KNaV2Mo2O12 [P1], (001) surface | ML-r²SCAN+rVV10 | ionization potential 6.42 eV
YLaNa<sub>2</sub>B<sub>6</sub>O<sub>13</sub> [Pna2<sub>1</sub>], (310) face | ML-r²SCAN+rVV10 | ionization potential 5.65 eV
MoGd<sub>2</sub>O<sub>6</sub> [C2/c], (42-1) face | ML-r²SCAN+rVV10 | ionization potential 6.23 eV
GaZnBO<sub>4</sub> [Pnma], (010) face | ML-r²SCAN | ionization potential 6.29 eV